Estimates, from a fitted model

# ML-estimated bandgap [electronvolts]; ML-estimated electronic permittivity; ML-estimated coefficient of thermal expansion [10⁻⁶ K⁻¹]
CsLu(SeO3)2 is 5.01 3.03 22
Ba2Ca5Fe8WO22 is 2.06 4.99 10
Cs1.9K0.1SnSe3 is 2.21 4.10 27
Na2Mo2S2O11 is 3.47 3.23 24
Zr0.7Ti0.3Se3 is 0.85 10.4 13
BaCuSe2 is 1.07 7.7 17
MoH12Pd0.9Mn0.1N4O4 is 2.47 3.08 22
Li2FeSnSe4 is 1.33 5.9 11